Neural-network predictions for real and hypothetical materials (not first-principles results):

monoclinic Ta$_6$Nb$_5$ (space group C2/m), (111) facet by ML-r2SCAN+rVV10 => work function 4.1 eV
a-ZrO$_2$/crystalline CdTi interface, interfacial oxygen 2 nm⁻² by ML-DFT (r2SCAN) (remark: a learned potential made the glass) => unrelaxed work of separation 3.6 J/m²
monoclinic BaMoNF$_5$ (space group Cm) by ML-hybrid DFT (HSE06) (remark: without LO-TO splitting) => highest zone-center phonon 1219 cm⁻¹
orthorhombic KSbClF$_3$ (space group Pbca) by ML-DFT (r2SCAN) => estimated band gap 5.0 eV
monoclinic Ba$_2$Cu$_2$ThS$_5$ (space group C2/m), (10$\bar{1}$) facet, from the bulk band edges by ML-r2SCAN+rVV10 => ionization energy 4.9 eV
monoclinic K$_7$Sb$_{14}$Mo$_{12}$As (space group P2/c) by ML-r2SCAN+rVV10 => formation energy -0.3 eV per atom
film of Pt$_3$Sn(111) on TiSi(001) by ML-r2SCAN+rVV10 (remark: this method failed a lab check) => work of separation 3.4 J/m²
PtTe/1L PtTe$_2$ by ML-r2SCAN+rVV10 with HSE06 band edges (remark: this method failed a lab check) => electron barrier 0.8 eV
glassy Hf$_{28}$Al$_{6.7}$Si$_{4.7}$O$_{30.3}$N$_{30.3}$ by ML-r2SCAN+rVV10 (remark: a learned potential made the glass) => density 8.4 g/cm³
glassy silicon-arsenic-antimony-selenium (24 at.% Si, 46 at.% As, 13 at.% Sb and 17 at.% Se) by ML-r2SCAN with HSE06's shift (remark: a learned potential made the glass; this method failed a lab check) => estimated Tauc gap 0.9 eV
monoclinic LiCaYMoO$_6$ (space group Pc), neutral Vac$_\text{O}$ defect, O-rich limit by ML-DFT (r2SCAN) => formation energy 4.5 eV
amorphous Si97Al3 oxynitride with 35% N by ML-r2SCAN with HSE06's shift (remark: a learned potential made the glass; this method failed a lab check) => estimated Tauc gap 5.4 eV
monoclinic AgRu(SeO$_4$)$_2$ (space group C2/m), (20$\bar{1}$) facet, from the bulk band edges by ML-hybrid DFT (HSE06) => ionization energy 7.6 eV
amorphous Si62Ge30Pt8 oxide by ML-r2SCAN with HSE06's shift (remark: a learned potential made the glass; this method failed a lab check) => estimated Tauc gap 5.5 eV
triclinic Fe$_3$Cu$_2$P$_2$S$_{10}$O$_8$ (space group P$\bar{1}$) by ML-r2SCAN+U, with HSE06's ε∞ => static dielectric constant 7
Sr4Sb6O19 (space group I23) by ML-hybrid DFT (HSE06) => electronic permittivity 3.3